HfN(100) [Fm$\bar{3}$m] on top of Si$_3$N$_4$(10$\bar{1}$0) [P6$_3$/m] / ML-r²SCAN+rVV10 (remark: this method failed a lab check) / ideal work of separation (W$_{sep}$): 2.83 J/m^2
InP(110) [F$\bar{4}$3m] on top of Ba$_2$ZnBi$_2$(011) [Ibam], lattice match 2 / ML-r²SCAN+rVV10 (remark: this method failed a lab check) / ideal work of separation (W$_{sep}$): 0.73 J/m^2
SrF$_2$(110) [Fm$\bar{3}$m] on top of Ag$_2$BaSnS$_4$(010) [I222] / ML-r²SCAN+rVV10 (remark: this method failed a lab check) / ideal work of separation (W$_{sep}$): 0.34 J/m^2
Fm-3m Al(111) on Fm-3m SrF2(110), fit 2 / ML-r²SCAN+rVV10 (remark: this method failed a lab check) / ideal work of separation (W$_{sep}$): 0.46 J/m^2
Pnma CaSnO3(010) on P-4m2 Si3Ge(110) [diamond structure (100)], fit 2 / ML-r²SCAN+rVV10 (remark: this method failed a lab check) / ideal work of separation (W$_{sep}$): 2.37 J/m^2
Nb$_3$S$_4$(10$\bar{1}$0) [P6$_3$/m] on top of SrGa$_4$(112) [I4/mmm] / ML-r²SCAN+rVV10 (remark: this method failed a lab check) / ideal work of separation (W$_{sep}$): 1.33 J/m^2
TiN(100) [Fm$\bar{3}$m] on top of Cu(111) [Fm$\bar{3}$m], lattice match 3 / ML-r²SCAN+rVV10 (remark: this method failed a lab check) / ideal work of separation (W$_{sep}$): 1.76 J/m^2
ZrGeO$_4$(001) [I4$_1$/a] on top of AlP(110) [F$\bar{4}$3m] / ML-r²SCAN+rVV10 (remark: this method failed a lab check) / ideal work of separation (W$_{sep}$): 0.98 J/m^2
Ni$_3$Ge(111) [Pm$\bar{3}$m] on top of Au(111) [Fm$\bar{3}$m], lattice match 2 / ML-r²SCAN+rVV10 (remark: this method failed a lab check) / ideal work of separation (W$_{sep}$): 2.82 J/m^2
Pm-3m PrHg(110) on P4/nmm TaMoN(001), fit 2 / ML-r²SCAN+rVV10 (remark: this method failed a lab check) / ideal work of separation (W$_{sep}$): 1.72 J/m^2
P6/mmm YSi2(11-20) on P-4m2 AlInP2(112) [zincblende (110)] / ML-r²SCAN+rVV10 (remark: this method failed a lab check) / ideal work of separation (W$_{sep}$): 0.99 J/m^2
Pm-3m CoGa(110) on C2/m GaTe(20-1) / ML-r²SCAN+rVV10 (remark: this method failed a lab check) / ideal work of separation (W$_{sep}$): 0.61 J/m^2
Al(111) [Fm$\bar{3}$m] on top of W$_5$Si$_3$(110) [I4/mcm] / ML-r²SCAN+rVV10 (remark: this method failed a lab check) / ideal work of separation (W$_{sep}$): 3.41 J/m^2
Co(10$\bar{1}$1) [P6$_3$/mmc] on top of Pb$_2$ZrTiO$_6$(110) [I4mm] [perovskite (100)] / ML-r²SCAN+rVV10 (remark: this method failed a lab check) / ideal work of separation (W$_{sep}$): 1.78 J/m^2
Xe(110) [Fm$\bar{3}$m] on top of GeTe(110) [Fm$\bar{3}$m] / ML-r²SCAN+rVV10 (remark: this method failed a lab check) / ideal work of separation (W$_{sep}$): 0.17 J/m^2
InNbO$_4$(010) [P2/c] on top of Mo(110) [Im$\bar{3}$m], lattice match 3 / ML-r²SCAN+rVV10 (remark: this method failed a lab check) / ideal work of separation (W$_{sep}$): 2.58 J/m^2